Surrogate-model predictions for real and hypothetical materials (not first-principles results)

compound; space group; system; method; remark; result
amorphous ZrxSi1−xO2 (x = 0.7)/InGaAs2 interface; -; -; ML-r²SCAN with hybrid band edges; "a learned potential made the glass; this method failed a lab check"; barrier height for electrons going from InGaAs2 to Zr0.7Si0.3O2 2.8 eV
orthorhombic GaInLa2Se5; Cmc21; N replacing Se (N(Se)); ML-HSE; further charges may be stable; (0/−) level relative to the valence band maximum 0.2 eV